Machine-learning estimates for possibly hypothetical materials:

crystal; method; remark; work of separation [J/m²]
calcium (111)/tungsten carbide-structured tantalum nitride (10−10) interface; ML-r2SCAN+rVV10; this method failed a lab check; 2.07
scandium trialuminide (111)/N-terminated ditantalum nitride (0001) interface; ML-r2SCAN+rVV10; this method failed a lab check; 2.60
zinc (0001)/hafnium silicate (100) interface; ML-r2SCAN+rVV10; this method failed a lab check; 0.52
CuPd(110) on Pd2Si(10−11) (Fe2P structure); ML-r2SCAN+rVV10; this method failed a lab check; 2.99
potassium (110)/baddeleyite-structured hafnium oxide (111) interface; ML-r2SCAN+rVV10; this method failed a lab check; 0.42
Tl(0001) on NaCl(001) (rock salt structure); ML-r2SCAN+rVV10; this method failed a lab check; 0.26
palladium (001)/SnO2-terminated barium stannate (001) interface; ML-r2SCAN+rVV10; this method failed a lab check; 1.84
silver (111)/sodium fluoride (001) interface; ML-r2SCAN+rVV10; this method failed a lab check; 0.36
ruthenium aluminide (110)/lithium tantalate (10−10) interface; ML-r2SCAN+rVV10; this method failed a lab check; 1.33
iron (110)/strontium molybdate (001) interface; ML-r2SCAN+rVV10; this method failed a lab check; 1.21
molybdenum (110)/rock salt-structured tantalum nitride (110) interface; ML-r2SCAN+rVV10; this method failed a lab check; 4.64
vanadium (110)/magnesium carbonate (10−14) interface; ML-r2SCAN+rVV10; this method failed a lab check; 1.07
indium (101)/diniobium carbide (01−11) interface; ML-r2SCAN+rVV10; this method failed a lab check; 2.33
copper (001)/lithium phosphate (110) interface; ML-r2SCAN+rVV10; this method failed a lab check; 0.52
palladium (111)/titanium carbide (001) interface; ML-r2SCAN+rVV10; this method failed a lab check; 3.21
cerium (001)/Al-terminated vanadium aluminum carbide (0001) interface; ML-r2SCAN+rVV10; this method failed a lab check; 2.70